Machine-learning estimates for real and hypothetical materials (not first-principles results):

According to ML-DFT (r2SCAN), La$_7$Al$_7$MoW$_7$O$_{45}$ in P1, triclinic has a largest piezoelectric shear constant d of 10 pC/N. At the ML-DFT (r2SCAN) level, Y$_2$MgPt$_4$Al$_3$ in P$\bar{4}$m2, tetragonal shows a daylight transmission at 10 nm thickness of 37 %. At the ML-r2SCAN+rVV10 level, Zr$_5$AsSe$_2$S$_2$ in I4/mmm, tetragonal shows a transverse speed of sound of 2.7 km/s. According to ML-DFT (r2SCAN), Y$_4$NiZn in P4/mmm, tetragonal has a transverse speed of sound of 2.3 km/s.